C15H15V2Cu2N3O3 (space group P-1) was studied in ML-r²SCAN + spin-orbit coupling, where its spin-splitting parameter α of the valence band equals 0.0000 eV Å.